# Machine-learning estimates for real and hypothetical materials (not calculations)

crystal & space group & case & functional & remark & (1+/0) thermodynamic transition level above the valence band edge [eV] \\
\hline
ZnGa₃ON₃ & P1, #1 & Se_N & ML-r2SCAN with HSE06 band edges & further charges may be stable & 2.62 \\
rubidium lead plutonium sulfide (Rb₂PbPuS₄) & P2/m, #10 & Pm_Pb & ML-HSE06 & further charges may be stable; 4f levels left out & 1.20 \\
cesium gold phosphide (Cs₅AuP₂) & P6₃/mmc, #194 & V_P & ML-HSE06 & further charges may be stable & 0.92 \\
barium beryllium nitride (Ba₂BeN₂) & Ibam, #72 & La_Ba & ML-r2SCAN+rVV10 with HSE06 band edges & further charges may be stable & 1.68 \\
Cd4SeS3 & R3m & F on S's site & ML-r2SCAN+rVV10 with HSE06 band edges & further charges may be stable & 1.67 \\
Ba₄SrCaRe₂O₁₂ & P1̄, #2 & Oᵢ & ML-r2SCAN with HSE06 band edges & further charges may be stable & 0.34 \\
zinc beryllium oxide (Zn₂BeO₃) & Imm2, #44 & F_O & ML-HSE06 & further charges may be stable & 3.55 \\
calcium zinc oxide (CaZn₃O₄) & Cm, #8 & Dy_Ca & ML-r2SCAN with HSE06 band edges & further charges may be stable; 4f levels left out & 2.98 \\
yttrium scandium oxide (Y₃ScO₆) & Cmc2₁, #36 & V_O & ML-DD-RSH-CAM & further charges may be stable & 5.26 \\
BiSbO₄ & C2/c, #15 & N_Bi & ML-HSE06 & further charges may be stable & 1.20 \\
calcium beryllium nitride (Ca₂BeN₂) & I4/mmm, #139 & Ni_Be & ML-HSE06 & further charges may be stable & 0.35 \\
LaTeF & P6₃/mmc, #194 & V_F & ML-DD-RSH-CAM & further charges may be stable & 1.87 \\
Mg2Cd3TeS4 & P21 & In on Cd's site & ML-r2SCAN+rVV10 with HSE06 band edges & further charges may be stable & 2.24 \\
Sb2Pd3Se8 & Pbam & interstitial Pd & ML-HSE06 & further charges may be stable & 0.45 \\
barium gallium niobium oxide (Ba₂GaNbO₆) & Fm3̄m, #225 & Ni_Ga & ML-r2SCAN with HSE06 band edges & further charges may be stable & 1.41 \\
yttrium vanadium oxide (YVO₄) & Cmcm, #63 & Mg_Y & ML-r2SCAN with HSE06 band edges & further charges may be stable & 1.01 \\
gurimite (Ba₃V₂O₈) & - & Ni_V & ML-HSE06 & further charges may be stable & 1.45 \\
Y₃ONS₂ & C2/m, #12 & F_O & ML-r2SCAN with HSE06 band edges & further charges may be stable & 3.22 \\
Sb₂AsS₂ & C2/m, #12 & F_S & ML-r2SCAN+rVV10 with HSE06 band edges & further charges may be stable & 0.62 \\
Sr₃GeO & Pnma, #62 & F_O & ML-HSE06 & further charges may be stable & 0.69 \\
AsI3 & R-3 & Ti on As's site & ML-r2SCAN+rVV10 with HSE06 band edges & further charges may be stable & 1.20 \\
magnesium calcium aluminum nitride (Mg₂CaAlN₃) & P4/mmm, #123 & Pr_Ca & ML-HSE06 & further charges may be stable; 4f levels left out & 1.97 \\
scheelite-type NdTaO₄ & - & W_Ta & ML-HSE06 & further charges may be stable; 4f levels left out & 4.18 \\
Cd₄GeSe₆ & Cc, #9 & Hᵢ & ML-r2SCAN+rVV10 with HSE06 band edges & further charges may be stable & 1.50 \\